Estimated by a model fitted to DFT

crystal, functional, remark, work of separation [J/m²]
Cu3TaSe4(100) (P-43m) with a GaAs(100) (F-43m) overlayer, ML-estimated r2SCAN+rVV10, -, 0.88
HfS3(001) (P21/m) with a NdZn(110) (Pm-3m) overlayer, ML-estimated r2SCAN+rVV10, this method failed a lab check: work of separation, 2.02
BiCuS2(001) (Pnma) with a Bi2O2S(110) (Pnnm) overlayer, ML-estimated r2SCAN+rVV10, -, 0.53
Al(100) (Fm-3m) with an Ir(100) (Fm-3m) overlayer, ML-estimated r2SCAN+rVV10, -, 6.62
P4/mbm Nb3Si2(100) on P4/nmm LaOF(101), ML-estimated r2SCAN+rVV10, this method failed a lab check: work of separation, 1.35
MgTa2O6(100) (P42/mnm) with an AgBr(100) (Fm-3m) overlayer, ML-estimated r2SCAN+rVV10, -, 0.43
I4/mmm Li2CN2(101) on P-3m1 ZrS2(0001), ML-estimated r2SCAN+rVV10, -, 0.38
Ti2InN(0001) (P63/mmc) with a TiC(100) (Fm-3m) overlayer, ML-estimated r2SCAN+rVV10, -, 4.17
Ba3TiS5(001) (I4/mcm) with a Pd7Se2(001) (P21/c) overlayer, ML-estimated r2SCAN+rVV10, this method failed a lab check: work of separation, 1.24
Fd-3m NdPt2(110) on P42/mnm RuO2(100), ML-estimated r2SCAN+rVV10, -, 3.4
W(110) coating on Mo2N(001), ML-estimated r2SCAN+rVV10, "this method has passed no lab check, and failed one on pairs that react", 4.49
Fm-3m LaTe(100) on Pnma MoGe2(101), ML-estimated r2SCAN+rVV10, -, 1.91
Ag2SiO3(001) (P212121) with a Ta3Al2C(100) (P4132) overlayer, ML-estimated r2SCAN+rVV10, this method failed a lab check: work of separation, 3.19
CoSn2(110) (I4/mcm) with a LaMg2(111) (Fd-3m) overlayer, ML-estimated r2SCAN+rVV10, -, 2.35
YGe3(021) (Cmcm) with a NiAl(110) (Pm-3m) overlayer, ML-estimated r2SCAN+rVV10, -, 2.05
AgScO2(11-20) (R-3m) with a CoGe2(110) (Cmce) overlayer, ML-estimated r2SCAN+rVV10, this method failed a lab check: work of separation, 1.21
Zr3Te(101) (I-4) with a Zr(0001) (P63/mmc) overlayer, ML-estimated r2SCAN+rVV10, -, 2.93
Ba2MgWO6(111) (Fm-3m) with a B13C2(0001) (R-3m) overlayer, ML-estimated r2SCAN+rVV10, this method failed a lab check: work of separation, 3.4
TiSi2(111) (Fddd) with a LaCd(111) (Pm-3m) overlayer, ML-estimated r2SCAN+rVV10, -, 2.53
LaRhO3(001) (Pnma) with a CaP(10-10) (P-62m) overlayer, ML-estimated r2SCAN+rVV10, -, 2.52
Nb5N6(10-10) (P63/mcm) with an Ag(100) (Fm-3m) overlayer, ML-estimated r2SCAN+rVV10, -, 2.26
Ga2O3(01-12) (R-3c) with a CsPbF3(110) (Pm-3m) overlayer, ML-estimated r2SCAN+rVV10, -, 0.91
CsPbBr3(010) (Pnma) with a ScS(100) (Fm-3m) overlayer, ML-estimated r2SCAN+rVV10, this method failed a lab check: work of separation, 0.66
TaC(100) (Fm-3m) with a Nb3Pt(111) (Pm-3n) overlayer, ML-estimated r2SCAN+rVV10, -, 3.38
I-4 Zr3Te(101) on Cmcm Fe3Al2Si4(001), ML-estimated r2SCAN+rVV10, -, 3.49
V(110) coating on YTaO4(−111), ML-estimated r2SCAN+rVV10, this method failed a lab check: a work of adhesion's change between two substrates, 2.17
LaCuOSe(102) (P4/nmm) with a LaMg2(100) (Fd-3m) overlayer, ML-estimated r2SCAN+rVV10, this method failed a lab check: work of separation, 1.33
LaYO3(100) (Pnma) with a Mg3P2(110) (Ia-3) overlayer, ML-estimated r2SCAN+rVV10, -, 1.75
SrBi2O4(100) (C2/m) with a BaAgP(10-10) (P63/mmc) overlayer, ML-estimated r2SCAN+rVV10, -, 0.36
InSb(110) (F-43m) with a HfSe2(0001) (P-3m1) overlayer, ML-estimated r2SCAN+rVV10, -, 0.21
CuI(100) (F-43m) with a Cr3C2(001) (Pnma) overlayer, ML-estimated r2SCAN+rVV10, this method failed a lab check: work of separation, 1.14
La(111) on YPO4(100) (zircon structure), ML-estimated r2SCAN+rVV10, this method failed a lab check: a work of adhesion's change between two substrates, 1.15